Rough figures, taken from calculations and perturbed at random

rock-salt MgO, B on Mg's site next to Ti on Mg's site | approximate HSE06 (remark: B_Mg–Ti_Mg can rearrange into a lower defect) | stabilization energy of the pair in B_Mg(0) + Ti_Mg(0) → B_Mg–Ti_Mg(0): -0.13 eV